Machine-learning estimates, not calculations

At the surrogate r²SCAN+rVV10 level, Cmc21 K2Se3(110) on R-3m GeSb2Te4(0001) shows an interface separation energy of 0.2 J m-2.

According to surrogate r²SCAN+rVV10, hexagonal Hf5Ge3(0001)/cubic CaF2(111) (remark: this method failed a lab check: work of separation) has an interface separation energy of 0.9 J m-2.

At the surrogate r²SCAN+rVV10 level, cubic YNi2(110)/monoclinic TaTe2(20-1) shows an interface separation energy of 1.9 J m-2.

At the surrogate r²SCAN+rVV10 level, tetragonal ScPO4(110)/monoclinic CaGa4O7(100) shows an interface separation energy of 1.1 J m-2.

According to surrogate r²SCAN+rVV10, orthorhombic Cu2SnTe3(101)/tetragonal TeO2(110) (remark: this method failed a lab check: work of separation) has an interface separation energy of 0.6 J m-2.

At the surrogate r²SCAN+rVV10 level, cubic LuS(100)/rhombohedral NaYS2(10-14) (remark: this method failed a lab check: work of separation) shows an interface separation energy of 0.5 J m-2.

At the surrogate r²SCAN+rVV10 level, orthorhombic Ag2O3(110)/monoclinic HfSe3(001) shows an interface separation energy of 0.9 J m-2.

According to surrogate r²SCAN+rVV10, the interface between Os(0001) and Ga-ended Ti2GaC(0001) (remark: this method has passed no lab check, and failed one on pairs that react) has a work of interfacial separation per unit area of 4.2 J m-2.